Neural-network predictions for real and hypothetical materials (not first-principles results).

Q: What does ML-r2SCAN+rVV10 give for Al(001) bonded to SrHfO3(001) (remark: this method failed a lab check)?
A: The work of separation is 1.39 J/m².

Task: estimate the ML-r2SCAN+rVV10 result for Nb(110) bonded to rock salt-type TaN(001) (remark: this method failed a lab check).
Answer: work of separation 3.50 J/m²

Task: estimate the ML-r2SCAN+rVV10 result for Pb(001) on Nb2C(0001) (anti-CdI2 structure) (remark: this method failed a lab check).
Answer: work of separation 2.54 J/m²

Task: estimate the ML-r2SCAN+rVV10 result for Cr(110) bonded to Mo-terminated SrMoO3(001) (remark: this method failed a lab check).
Answer: work of separation 2.79 J/m²

Task: estimate the ML-r2SCAN+rVV10 result for Sn(100) bonded to C-terminated Ti3AlC(001) (remark: this method failed a lab check).
Answer: work of separation 1.85 J/m²

Q: What does ML-r2SCAN+rVV10 give for Cd(0001) bonded to HfGeO4(112) (remark: this method failed a lab check)?
A: The work of separation is 1.16 J/m².

Task: estimate the ML-r2SCAN+rVV10 result for Ta(110) on MoO3(100) (molybdite structure) (remark: this method failed a lab check).
Answer: work of separation 3.91 J/m²

Q: What does ML-r2SCAN+rVV10 give for CuAu(101) on HfO2(101) (tetragonal zirconia structure) (remark: this method failed a lab check)?
A: The work of separation is 0.84 J/m².

Q: What does ML-r2SCAN+rVV10 give for Pt3Sn(111) bonded to ZnTiO3(10−14) (remark: this method failed a lab check)?
A: The work of separation is 1.04 J/m².

Task: estimate the ML-r2SCAN+rVV10 result for Zn(0001) bonded to Al-terminated Nb2AlC(0001) (remark: this method failed a lab check).
Answer: work of separation 2.03 J/m²

Task: estimate the ML-r2SCAN+rVV10 result for Al(111) bonded to ZrC(110) (remark: this method failed a lab check).
Answer: work of separation 3.67 J/m²

Q: What does ML-r2SCAN+rVV10 give for La(001) bonded to MoB(110) (remark: this method failed a lab check)?
A: The work of separation is 2.98 J/m².

Q: What does ML-r2SCAN+rVV10 give for Rh(001) on Ti-ended Ti2SnC(0001) (211 MAX structure) (remark: this method failed a lab check)?
A: The work of separation is 6.30 J/m².

Task: estimate the ML-r2SCAN+rVV10 result for CuPd(110) bonded to SrO(110) (remark: this method failed a lab check).
Answer: work of separation 1.53 J/m²

Task: estimate the ML-r2SCAN+rVV10 result for Mg(0001) on Al2O3(0001) (corundum structure) (remark: this method failed a lab check).
Answer: work of separation 1.01 J/m²

Task: estimate the ML-r2SCAN+rVV10 result for Be(0001) bonded to CoSi(001) (remark: this method failed a lab check).
Answer: work of separation 3.01 J/m²